formula  space group  case  functional  remark  result
Er2PdGa3  Cm  (010) surface  ML-r²SCAN  -  adsorption energy of NH3 calculated with the r²SCAN functional -1.2 eV
ordered W0.5Mo0.5Si(10-10) surface  P-6m2  -  ML-r²SCAN  -  work function φ 4.7 eV
interface between TiNi2Ga and InAs(110)  -  -  ML-r²SCAN with HSE06 band edges  this method failed a lab check  n-type barrier height -0.6 eV
AgNbO3/SrTixGe1−xO3 (x = 0.25) interface, (001) orientation, at the in-plane lattice constant of NdGaO3  -  -  an ML model of a dielectric-dependent hybrid with spin–orbit coupling  this method failed a lab check  band offset VBM(first layer) − VBM(second layer) 0.9 eV
amorphous La2O3–Al2O3–ZrO2 (54.5 mol% La2O3, 24.1 mol% Al2O3, 21.4 mol% ZrO2)  -  -  ML-r²SCAN  a learned potential made the glass  ε_s 21
Ag3MgRu2  P4/mmm  -  ML-r²SCAN  -  resistivity ρ at 300 K 11 μΩ-cm
ML MoS2 contacted by AuAl2(111)  -  -  ML-r²SCAN+rVV10  -  unrelaxed interfacial cleavage energy 0.7 J/m2
uzonite (As4S5)  -  interstitial N (N_i)  an ML model of the study of a defect (r²SCAN+rVV10, against HSE06's band edges)  further charges may be stable  defect formation energy at mid-gap under the most favorable growth conditions 3.0 eV